Output of a DFT surrogate for materials that may not exist (not calculations):

Q: What does ML-r2SCAN shifted to the HSE06 gap give for Ga3YSc4O12 [P21]?
A: The direct optical absorption coefficient α at λ = 589 nm is 0 per μm.

Q: What does ML-r2SCAN+rVV10 shifted to the HSE06 gap give for ordered Rb₁.₅Cs₀.₅AgN [Pm, #6]?
A: The direct optical absorption coefficient α at λ = 589 nm is 3 per μm.

Task: estimate the ML-r2SCAN shifted to the HSE06 gap result for SiF₄ [I4₁/a, #88].
Answer: direct optical absorption coefficient α at λ = 589 nm 0 per μm

Q: What does ML-r2SCAN shifted to the HSE06 gap give for SrAl₂As₂ [R3̄m, #166]?
A: The direct optical absorption coefficient α at λ = 589 nm is 4 per μm.

Q: What does ML-r2SCAN+rVV10 shifted to the HSE06 gap give for C₆H₈I₂OSe [P1̄, #2]?
A: The direct optical absorption coefficient α at λ = 589 nm is 0 per μm.

Q: What does ML-r2SCAN shifted to the HSE06 gap give for Na₂CsCrF₈ [Pmmm, #47]?
A: The direct optical absorption coefficient α at λ = 589 nm is 0 per μm.

Task: estimate the ML-r2SCAN shifted to the HSE06 gap result for KCoB₃O₆ [C222₁, #20].
Answer: direct optical absorption coefficient α at λ = 589 nm 0 per μm

Task: estimate the ML-r2SCAN+rVV10 shifted to the HSE06 gap result for C₁₄H₂₂Cd₂Nb₆O₁₂ [P1̄, #2].
Answer: direct optical absorption coefficient α at λ = 589 nm 0 per μm

Task: estimate the ML-r2SCAN+rVV10 shifted to the HSE06 gap result for CuFe₂O₄H [R3̄m, #166].
Answer: direct optical absorption coefficient α at λ = 589 nm 2 per μm

Task: estimate the ML-r2SCAN+U shifted to the HSE06 gap result for AsS₂O₇ [C2/c, #15].
Answer: direct optical absorption coefficient α at λ = 589 nm 0 per μm

Q: What does ML-r2SCAN+rVV10 shifted to the HSE06 gap give for Li₁₆H₃₄N₆O₄S₂ [P1̄, #2]?
A: The direct optical absorption coefficient α at λ = 589 nm is 0 per μm.

Q: What does ML-r2SCAN shifted to the HSE06 gap give for InGa2AsSe2 [Cmc21]?
A: The direct optical absorption coefficient α at λ = 589 nm is 4 per μm.